Output of a DFT surrogate for possibly hypothetical materials (not first-principles results)

Within ML-r²SCAN+U, Li2 O4 Ti1 V1 in P2/m is found to have an effective hole mass of 3.5 m₀.
Within ML-r²SCAN+rVV10, C15H10F5NO in Cc is found to have an effective hole mass of 11.3 m₀.